Estimates for ideal, clean interfaces

a film of HoMg(110) on LaPt2(110) was studied in estimated r2SCAN+rVV10, where its interfacial work of separation equals 2.97 J/m^2.
a film of FeAl3Si2(100) on ThGe(100) was studied in estimated r2SCAN+rVV10, where its interfacial work of separation equals 1.79 J/m^2.
a film of TbHg(110) on Na2PtO2(001) was studied in estimated r2SCAN+rVV10 (remark: this method failed a lab check: work of separation), where its interfacial work of separation equals 1.26 J/m^2.
a film of YAg(110) on YOF(01-12) was studied in estimated r2SCAN+rVV10 (remark: this method failed a lab check: work of separation), where its interfacial work of separation equals 1.18 J/m^2.